Estimates for ideal, clean interfaces

tetragonal Cr$_{5}$B$_{3}$ (112) grown on rhombohedral Sb$_{2}$Te$_{3}$ (0001) was studied in ML-predicted r2SCAN+rVV10 (remark: this method failed a lab check: work of separation), where its ideal work of separation (W$_{sep}$) equals 2.7 J m⁻².